Crystal  Symmetry  System  Theory  Remark  Result
4H-SiC(0001)/TiCu interface  -  -  ML-r2SCAN  -  interface energy E_int 1.09 J m⁻²
amorphous Si53Al40Ti7 oxynitride with 39% N  -  -  ML-HSE06  a learned potential made the glass  predicted bandgap energy with band tails included 3.29 eV
PrNdTe2  R3m  neutral Nd vacancy, Nd-rich  ML-r2SCAN+rVV10  -  formation enthalpy 1.84 eV
BaCdS2(0 1 0) surface  Pca21, no. 29  -  ML-r2SCAN+rVV10  -  ionization potential 5.76 eV
a-Si–Bi–La–O (29.6 at.% Si, 2.4 at.% Bi, 2 at.% La and 65.9 at.% O)  -  -  ML-r2SCAN+rVV10  a learned potential made the glass  density 2.88 g/cc
LaMo2SbGa  I4mm  -  ML-r2SCAN  -  free-carrier plasma frequency 3.28 eV
Mg2Ga6Te2As3P3(01-18) surface  R3m, no. 160  from the bulk band edges  ML-HSE06  -  ionization potential 5.17 eV
ScInO3  Pnma, no. 62  -  ML-HSE06  -  predicted energy gap 4.49 eV
AcZrO2N(1 0 0) surface  Pnma, no. 62  from the bulk band edges  ML-HSE06  -  ionization potential 5.11 eV
Mg5In6Sn  Immm, no. 71  -  ML-r2SCAN  -  predicted energy gap 0.00 eV
CdSiSb2  I-42d, no. 122  cadmium-site lanthanum  ML-r2SCAN+rVV10 with HSE06 band edges  further charges may be stable  transition level ε(0/−1) measured from the VBM 0.86 eV
Sr3P4  Fdd2, no. 43  phosphorus-site selenium, in the growth environment that most promotes this defect  ML-r2SCAN+rVV10 with HSE06 band edges  further charges may be stable  formation energy ΔEf with the Fermi level at the center of the bandgap 1.15 eV
magnesium metal  P63/mmc, no. 194  Ba in dilute solid solution  ML-r2SCAN  -  heat of solution with respect to the pure elemental solute 1.30 eV
La2Ni3 on InP(001)  -  -  ML-r2SCAN with HSE06 band edges  this method failed a lab check  electron injection barrier 0.02 eV
indium antimonide/AlGaN (Al content 6.25%) heterojunction grown on AlN(10−10)  -  -  ML-HSE06 + SOC  this method failed a lab check  CBM of the second layer relative to the first layer 0.82 eV
1L WSi2N4/zinc(111)  -  -  ML-r2SCAN+rVV10  -  work of adhesion W_adh for rigid separation 0.36 J m⁻²
Ca3SbP  Pnma  -  ML-HSE06  -  electronic contribution to the dielectric constant 7.47
zinc(0001)–sodium fluoride (001) interface  -  -  ML-r2SCAN+rVV10  this method failed a lab check  W_sep 0.31 J m⁻²
Y8NiAu2  C2/m  neutral Au vacancy, Au-rich  ML-r2SCAN  -  formation enthalpy 2.90 eV
ZrSnSeS3  Pmn21, no. 31  calculated at 300 K  ML-r2SCAN+rVV10  -  lattice contribution to thermal conductivity in the isotopically pure limit 3.3 W m⁻¹ K⁻¹
solid solution of lithium in copper at a temperature of 450 K  -  -  ML-r2SCAN  -  free energy of solute segregation to grain boundaries -0.26 eV
C8H11N4KO8  P-1, no. 2  -  ML-r2SCAN+rVV10  -  G 8.8 GPa
two-layer VPSe3 slab  -  -  ML-r2SCAN+rVV10  this method failed a lab check  work of separation W_sep 0.281 J m⁻²
WNi9Sb2(1 0 4) surface  P4/mmm, no. 123  -  ML-r2SCAN  -  surface energy σ 1.54 J m⁻²
MgRh4(1 3 0) surface  I4/m, no. 87  -  ML-r2SCAN  -  surface energy σ 2.12 J m⁻²
monolayer PtSe2 on AuAl2(111)  -  -  ML-r2SCAN+rVV10  -  work of adhesion W_adh for rigid separation 0.91 J m⁻²
HfCu4Ag(2 1 1) surface  F-43m, no. 216  -  ML-PBEsol  -  surface energy σ 2.05 J m⁻²
Ba2GaGe  P21/m, no. 11  -  ML-r2SCAN  -  predicted energy gap 0.00 eV
C6H15N3O7  P21  (10-1) surface  ML-r2SCAN+rVV10  -  surface energy σ 0.25 J m⁻²
Ca5Sb2S2  C2/m, no. 12  neutral sulfur monovacancy, at the S-rich extreme  ML-r2SCAN+rVV10  -  formation enthalpy 5.14 eV
a-MoHfCH (atomic ratio Mo:Hf:C:H = 41:32:18:9, 2.983 g/cc)  -  -  ML-r2SCAN  a learned potential made the glass  low-frequency dielectric constant 16.9
AgBSe2  Pna21, no. 33  -  ML-HSE06  without LO-TO splitting  highest optical phonon frequency at Γ 633 cm⁻¹